ML estimates (not simulated directly):

Crystal, Symmetry, Method, Remark, Result
VTi6YB4C2, "Pbam, orthorhombic", ML-r2SCAN, -, shear modulus 136 GPa
Ag2Sr2SeOF2, "R3m, rhombohedral", ML-r²SCAN+rVV10, -, shear modulus 26.0 GPa
"amorphous tantalum bismuth niobium oxide (Bi/(Ta+Bi+Nb) = 0.26, Nb/(Ta+Bi+Nb) = 0.15)", -, ML-r²SCAN+rVV10, a learned potential made the glass, Young's modulus of elasticity 75 GPa
Pt2Ag2CaBaF2, "P4mm, tetragonal", ML-HSE06, -, predicted electronic band gap 0.00 eV
Ti5Si3/diamond(100) interface, -, ML-r2SCAN, -, areal energy density of the interface 3.49 J m⁻²
Ga2BiSb3Pb6S15, "Cmc21, orthorhombic", ML-r²SCAN and r²SCAN+rVV10, -, high-frequency relative permittivity 9.8
RbSbTeSe, R3m, ML-r²SCAN+rVV10, -, predicted electronic band gap 1.04 eV
Hg0.125Mg0.875S/GaAs interface grown on GaAs(001), -, ML-HSE06 with spin–orbit coupling, this method failed a lab check, band offset VBM(first layer) − VBM(second layer) -2.04 eV